Machine-learning estimates, not calculations

Calculations on W at a Si site beside a Cl atom occupying an O site in orthorhombic Si2N2O with surrogate HSE06 yield an energy gain upon Cl_O(-1) + W_Si(-1) → Cl_O–W_Si(-2) of 0.43 eV.
Calculations on a complex of N substituting for C and the S-on-C substitution at nearest-neighbour separation in 3C-SiC with ML-predicted HSE06 yield a binding energy evaluated at the conduction band's bottom of -0.11 eV.
With estimated HSE06, we obtain for a nearest-neighbor pair of a chlorine atom at an interstitial site and zirconium replacing a titanium atom in rutile TiO2 a binding energy (positive if they attract) (Zr_Ti(0) + Cl_i(-1) → Zr_Ti–Cl_i(-1)) of 0.1 eV.
With surrogate HSE06, we obtain for As replacing a Cu atom paired with a V_O vacancy in cuprite (Cu2O) a Fermi-level-dependent binding energy at the valence band's top of 0.4 eV.
Calculations on a complex of the B_Ge substitutional defect and one Mg atom in place of a host Ge atom at nearest-neighbour separation in germanium with estimated HSE06 yield a complex binding energy, B_Ge(-1) + Mg_Ge(-2) → B_Ge–Mg_Ge(-3) of -0.39 eV.
With ML-HSE06, we obtain for the F_O-Zr_Ge complex in alpha-quartz GeO2 in P3121 a binding energy (positive if they attract) (between neutral defects) of 0.45 eV.
Calculations on the As_B-Sn_B complex in zinc-blende BAs with surrogate HSE06 yield an energy released by the reaction As_B(+2) + Sn_B(+1) → As_B–Sn_B(+3) of -0.99 eV.
Calculations on Mo substituting for W as a nearest neighbour of one Na atom in place of a host W atom in bulk 2H-WSe2 with ML-estimated HSE06 yield a binding energy (positive if they attract) (Mo_W(0) + Na_W(-3) → Mo_W–Na_W(-3)) of -0.1 eV.
With ML-HSE06, we obtain for Zr on Ga's site next to a vacancy of Zn in InGaZnO4 in P2/m (an ordered alloy) a complex binding energy, Zr_Ga(+1) + v_Zn(-1) → Zr_Ga–v_Zn(0) of 0.73 eV.
With ML-predicted HSE06, we obtain for the nearest-neighbour pair of a vacancy on the Si sublattice and Zn occupying one Si site in α-quartz SiO2 a binding energy associated with Zn_Si(-1) + v_Si(0) → Zn_Si–v_Si(-1) of 2.15 eV.
Calculations on Ba at a site normally held by Zr adjacent to a single Fe interstitial in monoclinic ZrO2 with ML-HSE06 yield a binding energy (positive if they attract) (Ba_Zr(-2) + Fe_i(+2) → Ba_Zr–Fe_i(0)) of 1.3 eV.
Calculations on Zr substituting for Ga beside Sn replacing a Ga atom in zinc-blende GaAs in F-43m with estimated HSE06 yield a E_B (neutral) of -0.26 eV.